Throughout this document, values are a machine-learned model's estimates of what the named functional would produce, not calculations or measurements. Some random noise has been added.

For a system consisting of Au(111) bonded to rock salt-type HfN(110) with B at a coverage of 1/2 ML in between (remark: this method has passed no lab check, and failed one on pairs that react), the surrogate r2SCAN+rVV10 work of adhesion (energy per area to part the interface into relaxed surfaces, leaving the impurity where the energy is lower) is about 2.8 J/m².
Within the surrogate r2SCAN+rVV10 approximation, the relaxed film-substrate work of separation for CuZn(110) deposited over 3.7e14 P atoms per square centimetre on MoB2(01-12) (rhombohedral MoB2 structure) (remark: this method has passed no lab check, and failed one on pairs that react) takes the value about 2.35 J/m2.
Question: For the Sn(100)/antifluorite-type Li2O(111) boundary decorated with 1.4e15 S atoms per square centimetre (remark: not checked against measurements), what is the work of separation (relaxed separated slabs minus the joined interface, per unit area, with the impurity on its preferred side) in surrogate r2SCAN? Answer: about 0.17 J/m².
Question: For the nearest-neighbour configuration of the Au_i defect and a single Li interstitial in anatase TiO2, what is the binding energy (cost of moving the two defects far apart, all species neutral) in surrogate HSE06? Answer: 1.8 eV.
The surrogate HSE06 prediction for the interstitial detachment energy (cost of moving the added interstitial far from the cluster, all species neutral) of germanium containing one Ni atom in an interstitial position attached to a vacant site bordered by two Mg in substitutional positions is 1.5 eV.
Within surrogate r2SCAN, the interfacial segregation energy for an extra Cr atom between lattice sites at the Ca/Si(110) interface (remark: an idealized interface) comes to about -0.9 eV.
With the surrogate r2SCAN+rVV10 functional, the relaxed separation energy per unit area for CeO2(111) (fluorite structure) coated with Ir(111), with B at a dose of 1.0e15 cm^-2 at the boundary (remark: this method failed a lab check: a work of adhesion's change between two substrates) works out to about 3.0 J/m².
If you need the bulk-to-interface transfer energy (dopant energy at the best interface site minus that in the semiconductor) for an extra Co atom between lattice sites at the interface of Si(001) with an overlayer of Sc5Sn3 (remark: an idealized interface), surrogate r2SCAN gives about -1.8 eV.
Estimated vacancy-dopant cluster binding energy (amount by which the neutral cluster lies below all its isolated neutral parts) for a vacancy whose nearest neighbours include one As and two C in silicon (surrogate HSE06): 2.8 eV.
If surrogate HSE06 is used for the Ag-on-Si substitution immediately neighbouring Ru on the Ge sublattice in SiGe, ordered as zinc blende (the real alloy is random), the resulting binding energy (energy released when two neutral defects form a neutral pair) is about 0.2 eV.
Turning to the W_i defect at the interface that Ge(110) forms with TaGe2 (remark: an idealized interface), the surrogate r2SCAN segregation energy (best interface site versus semiconductor bulk, negative values favour pile-up) amounts to -3.16 eV.
Here the interface segregation energy for an interface between HfSi (FeB type) and SiGe(110) containing Sn on the Si sublattice (remark: an idealized interface) is given by surrogate r2SCAN as -0.4 eV.
In surrogate r2SCAN, the relaxed separation work associated with Bi(0001) on ZrO2(001) (baddeleyite structure) with 12.1 atoms of F per square nanometre between them (remark: not checked against measurements) is 0.9 J/m2.
The surrogate r2SCAN value of the interface segregation energy (lowest-energy interface site minus semiconductor bulk site) for the amorphous Ta0.8B0.2O2.3/Si3Ge(001) interface with one H atom in an interstitial position (remark: an idealized interface; a learned potential made the glass) is -1.2 eV.
